* Cu₂Mn₃Se₄ (space group No. 99): ML-r²SCAN+rVV10 formation energy -0.57 eV per atom
* CuSn2Te3 (space group P4/mmm), (101) surface: ML-r2SCAN surface energy 0.22 J/m²
* AgCN₉Te₂Y₁₂ (space group No. 156): ML-r²SCAN+rVV10 shear modulus 75 GPa
* P4/mbm Hf3Ge2(100) on F-43m BAs(111)A, fit 2: ML-r²SCAN+rVV10 with HSE06 band edges (remark: this method failed a lab check) electron barrier 1.08 eV
* MoSSe monolayer (Se side down) on a Sn(101) electrode: ML-r²SCAN+rVV10 with HSE06 band edges (remark: this method failed a lab check) electron barrier 0.88 eV
* Ag₅Ca₄Cu₃SiZn₂(110) (space group No. 109): ML-r2SCAN adsorption energy of H by r2SCAN -0.47 eV
* Ir (space group P4132), dilute Pt solute: ML-r2SCAN heat of solution from its element 0.12 eV
* Pd(111)–rock salt-structured TaC(001) interface: ML-r²SCAN+rVV10 (remark: this method failed a lab check) work of separation 3.34 J/m²
* Mn2Nb3Fe3Re2Sn2 (space group R-3m): ML-r2SCAN shear modulus 81 GPa
* PaTaGa2 (space group Pnma), (111) surface: ML-r2SCAN surface energy 1.80 J/m²
* amorphous Al18As20In62: ML-r²SCAN+rVV10 (remark: a learned potential made the glass) density 6.00 g/cm³
* YScNbSbO8 (space group P2/c): ML-HSE06 static dielectric constant 20.9
* Zr₃Ir/a-Al₂O₃ interface: ML-r2SCAN (remark: a learned potential made the glass) unrelaxed work of separation 3.37 J/m²
* LaGaO₃/PbZrₓSn₁₋ₓO₃ (x = 0.75) grown on AgTaO₃(001): an ML model of a dielectric-dependent hybrid + spin-orbit coupling (remark: this method failed a lab check) electron barrier from the first layer into the second -1.65 eV
* amorphous N35Si35H30 at 2.031 g/cm³: ML-r²SCAN+rVV10 (remark: a learned potential made the glass) formation energy -0.64 eV/atom
* Ag₃Pd₂Pt₃Sn₄Y₆ (space group No. 51): ML-r2SCAN formation energy -0.92 eV per atom
* AgPt₆Sn (space group No. 123): ML-r2SCAN shear modulus 56 GPa
* CuPd(110)–wurtzite-structured AlN(112̄0) interface: ML-r²SCAN+rVV10 with HSE06 band edges electron barrier 3.30 eV
* cubic Laves phase PrPt₂(100)/monoclinic MgGeO₃(110) stack, lattice match 2: ML-r²SCAN+rVV10 with HSE06 band edges (remark: this method failed a lab check; 4f levels left out) electron barrier 0.41 eV
* Bi₉In₁₅P₄SnY₅ (space group No. 8): ML-r2SCAN plasma frequency 2.52 eV
* BaSrZnGe (space group F-43m): ML-r²SCAN, quasi-harmonic to first order mean linear thermal expansion at 300 K by r2SCAN 21.0 10⁻⁶/K
* TaN on BeTe(110): ML-r2SCAN interface energy -0.52 J/m²
* AsOYZn(0001) (space group No. 166): ML-r2SCAN ionization potential 4.29 eV
* Cr₂Mn₂O₇ (space group No. 1): ML-r²SCAN+U bulk modulus 183 GPa